According to ML-r²SCAN, a (30-32)-oriented hexagonal CuAu6Ga2 surface (P-62m) has a WF of 4.80 eV.
According to ML-r²SCAN, a (110)-oriented tetragonal FeAuNi surface (I422) has a WF of 4.70 eV.
At the ML-r²SCAN level, a (01-12)-oriented rhombohedral Mg2Cu3Ge surface (R-3m) shows a WF of 4.04 eV.
According to ML-r²SCAN+rVV10, a (010)-oriented orthorhombic TiV2 surface (Fmmm) has a WF of 4.57 eV.
At the ML-r²SCAN+rVV10 level, a (10-1)-oriented monoclinic CaMg3In2 surface (C2/m) shows a WF of 3.61 eV.
At the ML-r²SCAN level, a (001)-oriented tetragonal Ti2CaBi surface (P4/mmm) shows a WF of 2.51 eV.
According to ML-r²SCAN, a (01-1)-oriented triclinic Na3Ca2La4Pd9 surface (P-1) has a WF of 2.67 eV.
According to ML-r²SCAN, the (100) surface of CeSm2Pt2 (C2/c) has a WF of 2.96 eV.
At the ML-r²SCAN+rVV10 level, the (131) surface of Rb2AgAsTe4 (Fddd) shows a WF of 4.42 eV.
According to ML-r²SCAN, a (101)-oriented orthorhombic LaRu2Ni2 surface (Fddd) has a WF of 3.55 eV.
According to ML-r²SCAN, a (0001)-oriented rhombohedral PrSmSb4Au2 surface (R-3m) has a WF of 4.79 eV.
According to ML-PBEsol, the (111) surface of WRh7 (Cmmm) has a WF of 4.83 eV.
According to ML-r²SCAN, a (100)-oriented monoclinic RhBiSn surface (P21/c) has a WF of 4.29 eV.
According to ML-r²SCAN, the (0001) surface of Sn3Ge2 (R-3m) has a WF of 4.42 eV.
At the ML-r²SCAN level, a (112)-oriented orthorhombic LaWN2 surface (Pnma) shows a WF of 3.40 eV.
According to ML-r²SCAN+rVV10, a (010)-oriented monoclinic Sc27Os9C34 surface (Cm) has a WF of 3.66 eV.